# ML estimates for real and hypothetical materials (not simulated directly)

Task: estimate the ML-r2SCAN result for TlNaZrSe3 (P-3m1).
Answer: direction-averaged phonon thermal conductivity of the isotopically pure crystal at 300 K from the Boltzmann transport equation with r2SCAN 0.96 W/mK

Task: estimate the ML-r2SCAN+rVV10 result for monolayer MoSi2N4 on Ru(10-11).
Answer: work of adhesion W_adh for rigid separation 0.62 J/m²

Q: What does ML-r2SCAN+rVV10 give for amorphous Al88Co12 oxide (remark: a learned potential made the glass)?
A: The density (d) is 3.43 g cm⁻³.

Task: estimate the ML-r2SCAN result for an YZn contact to 6H-SiC(0001).
Answer: interfacial energy 1.42 J/m²

Task: estimate the ML-r2SCAN result for the (10-10) Ti2NbZn3 surface (P63/mmc).
Answer: surface energy σ 1.86 J/m²

Task: estimate the ML-RPBE result for the (001) TiPt5Ge surface (P4/mmm).
Answer: DFT-RPBE CO adsorption energy -0.93 eV

Task: estimate the ML-r2SCAN+rVV10 with HSE06 band edges result for 1L-MoSe2 contacted by Ti2CCl2 (remark: this method failed a lab check).
Answer: n-SBH 0.92 eV

Task: estimate the ML-r2SCAN+rVV10 with HSE06 band edges result for the SrBi2O4(100)/Si(110) heterointerface, fit 2.
Answer: E_v(film) - E_v(substrate) -1.89 eV

Q: What does ML-r2SCAN+rVV10 give for 2L-Ta2AgF12 (remark: this method failed a lab check)?
A: The W_sep is 0.259 J/m².

Task: estimate the ML-r2SCAN result for an IrSn2 contact to 6H-SiC(0001).
Answer: interfacial energy 1.54 J/m²

Task: estimate the ML-r2SCAN result for MgB2C2 (Cc).
Answer: estimated bandgap 1.18 eV

Q: What does ML-r2SCAN with HSE06's shift give for amorphous 72CaO–23SiO2–5BaO (mol%) (remark: a learned potential made the glass; this method failed a lab check)?
A: The estimated E_Tauc is 5.17 eV.

Q: What does ML-r2SCAN give for Ca2PdPt2 (C2/c)?
A: The free-carrier plasma frequency is 3.07 eV.

Q: What does ML-r2SCAN+rVV10 with HSE06 band edges give for Re(0001) on HfO2(100) (polar orthorhombic hafnia structure)?
A: The n-SBH is 2.09 eV.

Task: estimate the ML-r2SCAN+rVV10 with HSE06 band edges result for YPO4(100) covered by Mo(110).
Answer: n-SBH 3.29 eV

Q: What does ML-r2SCAN+rVV10 give for Mg and Hg on each other's sites in ordered Hg0.5Mg0.5Se (Pmn21) (charge: 0)?
A: The total energy change on exchanging the positions of two nearby atoms is -0.01 eV.

Task: estimate the ML-r2SCAN result for the (111) Li3Hg surface (Pm-3m).
Answer: surface energy σ 0.56 J/m²

Task: estimate the ML-HSE06 + spin-orbit coupling result for an In0.1875Al0.6875Ga0.125N/In0.1875Ga0.8125N heterostructure on GaN(10−10) (remark: this method failed a lab check).
Answer: E_v(first layer) - E_v(second layer) -0.47 eV

Task: estimate the ML-HSE06 result for O_i in BaZn3(CO3)4 (R32) (remark: further charges may be stable).
Answer: (0/-) CTL above the VBM 2.09 eV

Q: What does ML-GW (G₀W₀@r2SCAN) give for Nb2AsPSe5O5 (Pnma)?
A: The estimated bandgap is 2.21 eV.

Q: What does ML-r2SCAN give for Sr2Zr3O8 (C2/m)?
A: The ε_elec from r2SCAN is 3.67.

Q: What does ML-r2SCAN give for the (11-20) Ba2SiS8O28 surface (R-3) (from the bulk band edges)?
A: The ionisation energy is 9.30 eV.

Q: What does ML-r2SCAN give for Co77P19Fe4 metallic glass (remark: a learned potential made the glass; the modulus is about 15% above a fully relaxed glass's)?
A: The modulus of elasticity is 163 GPa.

Task: estimate the ML-r2SCAN+rVV10 result for C8H16N2O6 (P21/c).
Answer: estimated bandgap 4.48 eV

Q: What does ML-r2SCAN+D3 give for a-As42Se58 (remark: a learned potential made the glass)?
A: The ΔE_f is -0.02 eV/atom.

Task: estimate the ML-HSE06 result for N_O in titanium dioxide (Pnnm) (remark: further charges may be stable).
Answer: (0/-) CTL above the VBM 1.46 eV

Task: estimate the ML-r2SCAN+rVV10 result for K2SiF6(111) deposited on Cu3NbSe4(110) (remark: this method failed a lab check).
Answer: ideal work of separation 0.27 J/m²

Task: estimate the ML-r2SCAN result for the (100) surface of PoTiO4 (I41md) (from the bulk band edges).
Answer: ionisation energy 6.47 eV

Q: What does ML-r2SCAN give for Y5Zn6Ag6Pd2 (P4/mmm)?
A: The estimated bandgap is 0.00 eV.

Q: What does an ML model of a dielectric-dependent hybrid + spin-orbit coupling give for BaZr0.25Ti0.75O3/SrZr0.75Hf0.25O3 on KTaO3(001) (remark: this method failed a lab check)?
A: The E_c(second layer) - E_c(first layer) is 2.05 eV.

Task: estimate the ML-DD-RSH-CAM result for N_Te in indium tellurate (P321) (remark: further charges may be stable).
Answer: (0/-) CTL above the VBM 2.81 eV

Q: What does ML-r2SCAN give for Mg3InS (P6/mmm)?
A: The shear modulus is 19.9 GPa.